Surrogate-model predictions

According to ML-estimated HSE, the Nb_Al–H_i pair in rhombohedral perovskite LaAlO3 (remark: shallow levels aren't counted) has a (3+/1+) defect level above the top of the valence band of 3.56 eV.

According to ML-predicted HSE, the Al_Hf–P_Hf pair in Hf1 O4 Zr1 (Pc, #7) (ordered alloy structure) (remark: shallow levels aren't counted) has a (0/2-) defect level above the top of the valence band of 4.43 eV.

According to ML-HSE, the F_O–Na_i pair in theta-Al2O3 (remark: shallow levels aren't counted) has a (2+/0) defect level above the top of the valence band of 5.11 eV.

At the ML-predicted HSE level, the Al_Zr–W_Zr pair in monoclinic ZrO2 (P21/c, #14) (remark: shallow levels aren't counted) shows a (1-/2-) defect level above the top of the valence band of 4.97 eV.

At the surrogate HSE level, a vacancy of Ga next to interstitial Cu in wurtzite GaN (P63mc) (remark: shallow levels aren't counted) shows a (2+/1+) defect level above the top of the valence band of 0.03 eV.

According to ML-predicted HSE, the Y_B–v_B pair in h-BN (P63/mmc, #194) (remark: shallow levels aren't counted) has a (2-/3-) defect level above the top of the valence band of 5.1 eV.

At the surrogate HSE level, the La_Zn–Sr_In pair in Ga1 In1 O4 Zn1 (P2/m, #10) (ordered alloy structure) (remark: shallow levels aren't counted) shows a (1+/0) defect level above the top of the valence band of 0.23 eV.

At the ML-estimated HSE level, the N_Ge–O_Ge pair in diamond-cubic Ge (Fd-3m, #227) (remark: shallow levels aren't counted) shows a (1+/0) defect level above the top of the valence band of 0.65 eV.